Estimated by a model fitted to DFT

cubic LaZn(110)/cubic Si(100) interface by ML-estimated r²SCAN+rVV10 (remark: this method failed a lab check: work of separation) -> work of separation (WoS) 2.36 J m-2
Mo$_{2}$N(100) with a Cd(0001) overlayer by ML-estimated r²SCAN+rVV10 (remark: this method has passed no lab check, and failed one on pairs that react) -> interfacial cleavage energy 1.84 J m-2
TiSi(001) with a Cr(110) overlayer by ML-estimated r²SCAN+rVV10 (remark: this method has passed no lab check, and failed one on pairs that react) -> interfacial cleavage energy 3.59 J m-2
Pmmn Cu3Al(001) on P4/nmm SrHBr(001) by ML-estimated r²SCAN+rVV10 (remark: this method failed a lab check: work of separation) -> work of separation (WoS) 0.38 J m-2
TiAl-terminated Ti$_{3}$AlC(001) with a Cd(0001) overlayer by ML-estimated r²SCAN+rVV10 (remark: this method has passed no lab check, and failed one on pairs that react) -> interfacial cleavage energy 1.76 J m-2
P42/mnm TaO2(110) on Fd-3m Si(100) by ML-estimated r²SCAN+rVV10 (remark: this method failed a lab check: work of separation) -> work of separation (WoS) 1.88 J m-2
P6/mmm LaGa2(0001) on P3121 IrGe4(10-10) by ML-estimated r²SCAN+rVV10 -> work of separation (WoS) 2.49 J m-2
cubic LaZn(110)/orthorhombic CaPtO$_{3}$(110) interface by ML-estimated r²SCAN+rVV10 (remark: this method failed a lab check: work of separation) -> work of separation (WoS) 4.86 J m-2
Pm-3m Ni3Ge(100) on F-43m InP(110) by ML-estimated r²SCAN+rVV10 (remark: this method failed a lab check: work of separation) -> work of separation (WoS) 3.55 J m-2
tetragonal NbP(103)/orthorhombic TiGe$_{2}$(111) interface by ML-estimated r²SCAN+rVV10 -> work of separation (WoS) 1.82 J m-2
cubic Cu(100)/tetragonal ZrAl$_{3}$(101) interface by ML-estimated r²SCAN+rVV10 -> work of separation (WoS) 3.2 J m-2
hexagonal TaGe$_{2}$(10$\bar{1}$1)/hexagonal LaZn$_{5}$(10$\bar{1}$0) interface by ML-estimated r²SCAN+rVV10 -> work of separation (WoS) 2.67 J m-2
cubic YbHg(100)/tetragonal SrWO$_{4}$(101) interface by ML-estimated r²SCAN+rVV10 (remark: this method failed a lab check: work of separation) -> work of separation (WoS) 1.19 J m-2
TiSi$_{2}$(010) [Fddd]/monoclinic TiS$_{3}$(001) interface by ML-estimated r²SCAN+rVV10 (remark: this method failed a lab check: work of separation) -> work of separation (WoS) 1.22 J m-2
cubic HfMo$_{2}$(111)/trigonal Hf$_{2}$N$_{2}$S(0001) interface by ML-estimated r²SCAN+rVV10 (remark: this method failed a lab check: work of separation) -> work of separation (WoS) 3.11 J m-2
tetragonal Mo$_{2}$B(001)/tetragonal Ag$_{2}$ZnSnS$_{4}$(001) interface by ML-estimated r²SCAN+rVV10 (remark: this method failed a lab check: work of separation) -> work of separation (WoS) 2.75 J m-2
cubic LaMg$_{2}$(100)/tetragonal NbRu(101) interface by ML-estimated r²SCAN+rVV10 -> work of separation (WoS) 2.83 J m-2
cubic Al(110)/tetragonal ZrO$_{2}$(001) interface by ML-estimated r²SCAN+rVV10 (remark: this method failed a lab check: work of separation) -> work of separation (WoS) 1.12 J m-2
hexagonal Pd$_{2}$Si(11$\bar{2}$1)/monoclinic Nb$_{2}$O$_{5}$(100) interface by ML-estimated r²SCAN+rVV10 (remark: this method failed a lab check: work of separation) -> work of separation (WoS) 1.27 J m-2
orthorhombic ZrPtGe(001)/orthorhombic HfTe$_{5}$(010) interface by ML-estimated r²SCAN+rVV10 -> work of separation (WoS) 1.2 J m-2
hexagonal ZrTe(10$\bar{1}$1)/cubic ThN(111) interface by ML-estimated r²SCAN+rVV10 -> work of separation (WoS) 2.24 J m-2
cubic ZrC(100)/cubic Ir(100) interface by ML-estimated r²SCAN+rVV10 -> work of separation (WoS) 3.99 J m-2
cubic V$_{3}$Sn(100)/orthorhombic SrNbO$_{3}$(010) interface by ML-estimated r²SCAN+rVV10 -> work of separation (WoS) 2.67 J m-2
cubic Fe(100)/orthorhombic KO(010) interface by ML-estimated r²SCAN+rVV10 (remark: this method failed a lab check: work of separation) -> work of separation (WoS) 1.61 J m-2